Approximate values from a learned model for possibly hypothetical materials.

Tl₂LaSb₄S₁₂Cl [R3̄, rhombohedral] was studied in ML-r2SCAN+rVV10, where its magnetization M equals 0.00 μ_B/atom.

Within ML-HSE06, KLi2AcSb2 [P-3m1] is found to have a magnetization M of 0.00 μ_B/atom.

Within ML-r2SCAN+rVV10, Ag₂MgS₂ [C2/m, monoclinic] is found to have a magnetization M of 0.00 μ_B/atom.

FeRh₂Ca₃ [P4/mmm, tetragonal] was studied in ML-r2SCAN, where its magnetization M equals 0.27 μ_B/atom.

Within ML-r2SCAN, SrLa₂InNiS₆ [Cm, monoclinic] is found to have a magnetization M of 0.00 μ_B/atom.

Within ML-r2SCAN+D4, Sr2Al6Se3O10 [Pc] is found to have a magnetization M of 0.00 μ_B/atom.

Within ML-r2SCAN, LaTiC [P6₃/mmc, hexagonal] is found to have a magnetization M of 0.00 μ_B/atom.

Within ML-r2SCAN, Ti₈C₄Al [R3̄m, rhombohedral] is found to have a magnetization M of 0.00 μ_B/atom.

Within ML-r2SCAN, V₄NbHf [P4/mmm, tetragonal] is found to have a magnetization M of 0.00 μ_B/atom.

HgCd2Te3 [Cc] was studied in ML-HSEsol, where its magnetization M equals 0.00 μ_B/atom.

ordered Zr₀.₅Hf₀.₅Rh₃ [P6₃/mmc, hexagonal] was studied in ML-r2SCAN, where its magnetization M equals 0.00 μ_B/atom.

Within ML-r2SCAN, Na₃TlF₆ [Pna2₁, orthorhombic] is found to have a magnetization M of 0.00 μ_B/atom.

Y₇Cu₂Mg [P4/mbm, tetragonal] was studied in ML-r2SCAN, where its magnetization M equals 0.06 μ_B/atom.

Within ML-r2SCAN+rVV10, Sr₄Bi₃Br [Pm3̄m, cubic] is found to have a magnetization M of 0.00 μ_B/atom.

Li₆Fe₇ [R3̄m, rhombohedral] was studied in ML-r2SCAN+rVV10, where its magnetization M equals 0.06 μ_B/atom.

Within ML-r2SCAN+U, Na₂CuSiO₄ [P4₂/m, tetragonal] is found to have a magnetization M of 0.00 μ_B/atom.